ML-r²SCAN predicts that a dilute Pd solute in hexagonal tellurium in P6_3/mmc has a heat of solution from its element of -0.6 eV.